* monolayer PtTe₂ supported on Td-WTe₂: ML-r²SCAN+rVV10 with HSE06 band edges (remark: this method failed a lab check) n-SBH 0.8 eV
* SrZr0.5Ti0.5O3/KNb0.25Sb0.75O3 on LaInO3(001): an ML model of a dielectric-dependent hybrid + SOC (remark: this method failed a lab check) conduction band offset Ec(KNb₀.₂₅Sb₀.₇₅O₃) − Ec(SrZr₀.₅Ti₀.₅O₃) -2.2 eV
* CaSeO3 (R3c): ML-r²SCAN+U CBM effective mass 1.9 m_e
* ordered PdSe₀.₅S₀.₅ (Pmc2₁, no. 26), Se vacancy: ML-r²SCAN+rVV10 with HSE06 band edges (remark: further charges may be stable) trap level Et − Ev (1+/0) 0.6 eV
* P6/mmm VB2(10-11) on P-3m1 MgO2H2(0001): ML-r²SCAN+rVV10 with HSE06 band edges (remark: this method failed a lab check) n-SBH 4.7 eV
* Hf₃VTe₆ (P-31m, no. 162), pair of Hf_Te and Te_Hf antisite defects, charge: 0: ML-r²SCAN+rVV10 site-exchange energy for two neighboring atoms 5.7 eV
* Mg3In20Rh6 (Im-3): ML-r²SCAN+rVV10 bulk elastic modulus 82 GPa
* Ra₂UPdO₆ (I4/mmm, no. 139): ML-r²SCAN+U effective mass of holes 2.1 m_e
* CdAlSbTe (Pmn2₁, no. 31), Fe incorporated on the Cd sublattice: an ML model of the study of a defect (r²SCAN+rVV10, against HSE06's band edges) (remark: further charges may be stable) mid-gap defect formation energy in the most favourable chemical-potential limit 1.1 eV
* KPrO₂(10-14) [R-3m] covered by FeS₂(100) [Pa-3], coincidence cell 2: ML-r²SCAN+rVV10 with HSE06 band edges (remark: 4f levels left out) valence band offset Ev(FeS₂) − Ev(KPrO₂) -0.6 eV
* RbLiCdS₂ (I-4m2, no. 119): ML-r²SCAN CBM effective mass 0.3 m_e
* BaNiGe2 (R-3m), neutral Ge vacancy, Ge-rich: ML-r²SCAN formation energy 1.6 eV
* K₀.₅Na₀.₅Ta₀.₇₅Nb₀.₂₅O₃/BiGaₓIn₁₋ₓO₃ (x = 0.5) heterojunction, coherently strained to (001)-oriented SrHf₀.₂₅Ti₀.₇₅O₃: an ML model of a dielectric-dependent hybrid + SOC (remark: this method failed a lab check) conduction band offset Ec(BiGa₀.₅In₀.₅O₃) − Ec(K₀.₅Na₀.₅Ta₀.₇₅Nb₀.₂₅O₃) 0.8 eV
* monolayer WS₂ supported on Rh(111): ML-r²SCAN+rVV10 ideal work of separation (unrelaxed) 1.4 J/m²
* InSiPS (R32, no. 155): ML-r²SCAN high-frequency dielectric constant ε∞ (r2SCAN) 9
* RaAg2SiS4 (I222), neutral S vacancy, S-rich: ML-r²SCAN+rVV10 formation energy 2.4 eV
* Y₃Ir on a-ZrO₂: ML-r²SCAN (remark: a learned potential made the glass; this method failed a lab check) metal gate effective work function 3.6 eV
* YVO₄ (yttrium vanadate) (P2/c, no. 13), (010) slab, from the bulk band edges: ML-HSE E_vac − E_VBM 8.6 eV
* Sc₃ZrSb₄ (Pm-3m, no. 221), (111) slab: ML-r²SCAN surface energy per unit area 1.1 J/m²
* SrMgLaSbO₆ (Pc, no. 7): ML-r²SCAN bulk elastic modulus 146 GPa
* CdZnF5 (P21/c): ML-r²SCAN estimated electronic band gap 0.0 eV
* Rh5Sn3 (Cmmm): ML-r²SCAN shear modulus 71 GPa
* Sr₂NdMg₂In₂Ir₄ (P-3m1, no. 164): ML-r²SCAN bulk elastic modulus 80 GPa
* Zn₀.₁₈₇₅Cd₀.₁₂₅Mg₀.₆₈₇₅S₀.₇₅Se₀.₂₅/Ge heterojunction, coherently strained to (001)-oriented Ge₀.₉Sn₀.₁: ML-HSE06 + SOC (remark: this method failed a lab check) conduction band offset Ec(Ge) − Ec(Zn₀.₁₈₇₅Cd₀.₁₂₅Mg₀.₆₈₇₅S₀.₇₅Se₀.₂₅) -0.3 eV